Surrogate-model predictions

At the estimated HSE06 level, the Ti_Si substitutional defect in the first coordination shell of Ag on the C sublattice in 4H-SiC [P63mc] shows a pair binding energy (Ag_C(-2) + Ti_Si(0) → Ag_C–Ti_Si(-2)) of 1.08 eV.
At the ML-predicted HSE06 level, C on O's site next to W on Hf's site in ferroelectric orthorhombic HfO2 shows a binding energy, neutral complex from neutral partners of 3.14 eV.